Predictions of a model fitted to DFT for materials that may not exist:

ML-r2SCAN+rVV10 run on film of strontium(001) on vanadium carbide (001) (remark: this method failed a lab check) finished: ideal work of separation = 1.4 J/m^2
an ML model of a dielectric-dependent hybrid with spin–orbit coupling run on BaTiO3/LaGa0.5In0.5O3 on GdScO3(001) (remark: this method failed a lab check) finished: conduction-band offset (LaGa0.5In0.5O3 minus BaTiO3) = 1.9 eV
ML-HSE06 run on In2Si2O7 (P21/c), Mg on In's site (remark: further charges may be stable) finished: trap level E_t − E_v (0/-) = 0.9 eV
ML-r2SCAN+D3 run on a-Ge–As–Se–S (12 at.% Ge, 7 at.% As, 21 at.% Se and 60 at.% S) (remark: a learned potential made the glass) finished: energy of formation = -0.1 eV atom⁻¹
ML-GGA-PBEsol run on La6Y3ZnSn6Pd9 (Amm2) finished: room-temperature resistivity = 92 μΩ cm
ML-r²SCAN run on CuI2K2O4S (Pnma, orthorhombic) (remark: without LO-TO splitting) finished: top zone-centre optical mode = 1233 cm-1
ML-r²SCAN run on Ge2SrTeY2 (Pmmn, orthorhombic) finished: ΔE_f = -1.2 eV atom⁻¹
ML-r2SCAN+U run on CdF12Ge2K4V (Fm-3m, cubic) finished: effective mass of a hole (m*_h) = 11 m_e
ML-r2SCAN+rVV10 run on a-Zn0.61Al0.15Ta0.15Sn0.09Ox (remark: a learned potential made the glass) finished: E = 106 GPa
ML-r2SCAN+rVV10 run on As16Cd4CoGa7Sn4 (I-4, tetragonal) finished: shear modulus of elasticity = 31 GPa
ML-r2SCAN with HSE06's shift run on a-Ta-Al-O-N (cation ratio Ta:Al = 77:23, N/(N+O) = 0.6) (remark: a learned potential made the glass; this method failed a lab check) finished: predicted optical band gap E_g from the Tauc plot = 3.2 eV
ML-r2SCAN, quasi-harmonic to first order run on Mg2Fe2Ni3GeRh2 (Cmcm) finished: direction-averaged linear expansion coefficient α_L(300 K) computed with the r2SCAN functional = 12 ppm/K